README: all listed values are machine-learned estimates of what the stated method would give and should not be cited as calculations or measurements. Some random noise has been added.

Our ML-r2SCAN+rVV10 estimate of the work of separation for TiAl(101)/TaN-ended Ta2N(11-21) (ε-Fe2N structure) with 5.9 atoms of S per square nanometre between film and substrate (remark: this method has passed no lab check, and failed one on pairs that react) is 1.48 J/m2.
Note that the ML-r2SCAN+rVV10 relaxed work of adhesion for the Au(001)/scheelite-type CaWO4(001) interface with 12.9 atoms of O per square nanometre (remark: this method failed a lab check: a work of adhesion's change between two substrates) is about 0.4 J/m2.
In this work, the relaxed work of separation for a layer of W(110) on a substrate of SiO2(0001) (quartz structure) with Al impurities at 1.2e15 cm⁻² sandwiched between them (remark: this method failed a lab check: a work of adhesion's change between two substrates) at the ML-r2SCAN+rVV10 level is 0.69 J/m2.
ML-r2SCAN interfacial work of separation for the In(101)/zircon-type HfSiO4(101) boundary decorated with 10.3 B atoms per square nanometre (remark: not checked against measurements): about 0.8 J/m².
We consider Co(0001) bonded to wolframite-type MgWO4(010) with 5.8e14 atoms/cm² of S in between (remark: this method failed a lab check: a work of adhesion's change between two substrates), for which the ML-r2SCAN+rVV10 work of separation after relaxation is 0.5 J/m².
According to ML-r2SCAN+rVV10, the relaxed separation energy per unit area for the Nb(110)/MoO2(010) (tugarinovite structure) interface after the addition of an amount of B equivalent to 1.05 ML (remark: this method has passed no lab check, and failed one on pairs that react) equals about 2.5 J/m2.
